* crystalline Ta3Zr on amorphous ZrO2 with 7 O/nm² between them: ML-r2SCAN (remark: a learned potential made the glass; this method failed a lab check) metal gate effective work function 3.70 eV
* PtCoO2 (0001)/trigonal silicon nitride (10-10) stack: ML-r2SCAN+rVV10 (remark: this method failed a lab check) work of separation per unit area 4.01 J/m^2
* orthorhombic ScLu2O3 in Pmmn, orthorhombic: ML-r2SCAN free-carrier plasma frequency 2.62 eV
* Si3H5N2O4PZn in P-1: ML-r2SCAN+rVV10 estimated bandgap 5.00 eV
* orthorhombic PdNa2O3 in P2_12_12_1, orthorhombic, at a temperature of 300 K: ML-r2SCAN lattice thermal conductivity without isotope scattering 5.3 W m-1 K-1
* (116) orthorhombic Pd5Ta19 surface in Pmmm, orthorhombic: ML-r2SCAN vacuum work function 4.19 eV
* a-HfO2-Al2O3 (molar ratio 85.1:14.9): ML-r2SCAN+rVV10 (remark: a learned potential made the glass) mass density (ρ) 8.26 g cm⁻³
* Zr2Pd on top of Ga2AsSb (110): ML-r2SCAN with HSE06 band edges (remark: this method failed a lab check) n-type barrier height 0.04 eV
* monoclinic MnMgAg2Br6 in P2_1/c, monoclinic: ML-r2SCAN+U bulk modulus 36.0 GPa
* Ti3Cd/amorphous hafnium silicate gate stack: ML-r2SCAN (remark: a learned potential made the glass; this method failed a lab check) metal gate effective work function 3.91 eV
* tetragonal PdSc2YO in P4/mmm, tetragonal: ML-r2SCAN estimated bandgap 0.00 eV
* monoclinic Zn4Fe2Ba9O14 in C2/m, monoclinic, Vac_O: ML-HSE06 (remark: further charges may be stable) E(1+/0) - E_VBM 1.35 eV
* film of barium dititanate (10-1) on bismuth telluride (0001): ML-r2SCAN+rVV10 with HSE06 band edges valence band step from the substrate to the film -1.75 eV
* cubic Hg4Ni in Im-3m, cubic: ML-r2SCAN bulk modulus 67 GPa
* Pm-3m RuAl(100) on P-43m Cu3TaS4(110): ML-r2SCAN+rVV10 with HSE06 band edges (remark: this method failed a lab check) n-type barrier height 1.24 eV
* (401) monoclinic WNa4O5 surface in C2/m, monoclinic: ML-r2SCAN+rVV10 ionization potential 4.49 eV
* triclinic NiAlMgBa2F11 in P1, triclinic: ML-r2SCAN+U hole effective mass 32.0 m_0
* Cu2Cd2O5 in R-3m: ML-r2SCAN estimated bandgap 0.03 eV
* Mg23CaN16 in P1, (100) surface: ML-r2SCAN surface energy σ 1.37 J/m^2
* a-S45Ge44Si11: ML-r2SCAN+D3 (remark: a learned potential made the glass) energy of formation -0.22 eV per atom
* ZrTi2SnPt2O9 in P-1, Sc on Zr's site: ML-r2SCAN with HSE06 band edges (remark: further charges may be stable) E(1+/0) - E_VBM 0.24 eV
* (1-11) triclinic ordered Na2Ge0.875Si0.125O3 surface in P1, triclinic: ML-r2SCAN surface energy σ 0.70 J/m^2
* Se in Im-3m, dilute Rh solute: ML-r2SCAN enthalpy of dissolution of the solute from its elemental form -1.18 eV
* monoclinic Cd2Ba3As4 in C2/m, monoclinic: ML-r2SCAN formation energy from the elements -1.03 eV per atom